Machine-learning estimates, not calculations

Calculations on an As–Mo defect pair (As_O–Mo_Hf) in m-hafnium oxide with ML-estimated HSE06 hybrid DFT yield an E_bind ((As_O–Mo_Hf)⁵⁺ from As_O³⁺ + Mo_Hf²⁺, positive = bound) of -0.78 eV.
With ML-predicted HSE06 hybrid DFT, we obtain for an Ag–N defect pair (Ag_Ge–Nᵢ) in zinc-blende Si₀.₅Ge₀.₅ (modeled as an ordered alloy) an E_bind (neutral pair from neutral constituents, positive = bound) of 1.04 eV.
Calculations on a Cd–W defect pair (Cd_W–W_Se) in 2H-tungsten diselenide with ML-HSE06 hybrid DFT yield an E_bind ((Cd_W–W_Se)⁻ from Cd_W⁻ + W_Se⁰, positive = bound) of 0.36 eV.
Calculations on a Ba–Si defect pair (Ba_In–Si_In) in bixbyite indium oxide with surrogate HSE06 hybrid DFT yield an E_bind ((Ba_In–Si_In)⁺ from Ba_In⁰ + Si_In⁺, positive = bound) of 1.01 eV.
With estimated HSE06 hybrid DFT, we obtain for Br on N's site next to C on Si's site in β-Si3N4 in P63/m (remark: shallow levels aren't counted) an E(2-/0) - E_VBM of 4.28 eV.
With ML-predicted HSE06 hybrid DFT, we obtain for a Zr–Be defect pair (Zr_Al–Beᵢ) in aluminum nitride an E_bind ((Zr_Al–Beᵢ)⁻ from Zr_Al⁻ + Beᵢ⁰, positive = bound) of 1.16 eV.
Calculations on a Fe–Mo defect pair (Fe_Zn–Mo_Zn) in zinc-blende ZnS in F4̄3m with estimated HSE06 hybrid DFT yield an E_bind ((Fe_Zn–Mo_Zn)⁰ from Fe_Zn⁰ + Mo_Zn⁰, positive = bound) of 0.23 eV.
With ML-estimated r2SCAN meta-GGA, we obtain for Sbᵢ migration in θ-alumina (charge state 0) a migration barrier of 0.24 eV.
With ML-predicted r2SCAN meta-GGA, we obtain for Coᵢ migration in gallium nitride (charge state 0) a migration barrier of 0.67 eV.
Calculations on migration of the Ca_Cd–v_Cd pair in cadmium telluride (charge state -2) with estimated r2SCAN meta-GGA yield a migration barrier of 1.25 eV.
Calculations on a Fe–F defect pair (Fe_Si–Fᵢ) in zircon (ZrSiO₄) with ML-HSE06 hybrid DFT (remark: shallow levels aren't counted) yield an E(2-/-) - E_VBM of 2.5 eV.
With ML-predicted HSE06 hybrid DFT, we obtain for a C–vacancy defect pair (C_O–v_Si) in α-quartz silica (remark: shallow levels aren't counted) an E(2-/-) - E_VBM of 5.42 eV.